ML estimates for possibly hypothetical materials (not first-principles results)

With ML-r2SCAN+rVV10, we obtain for YAl3Te7MoSe (Fmm2) an E_form of -0.69 eV atom⁻¹.